At room temperature, dysprosium aluminum germanide (DyAl8Ge4) has an ML-estimated volume per atom of 18.24 Å³/atom.